These calculated values have been blurred a little, so none is exact

Crystal & Symmetry & Case & Theory & Binding energy E$_b$ (neutral defects, positive = bound) [eV] \\
\hline
HfO$_2$ & Pca2$_1$, #29 & nearest-neighbor N$_{\mathrm{O}}$–Ta$_{\mathrm{Hf}}$ pair & approximate HSE06 hybrid DFT & 3.71 \\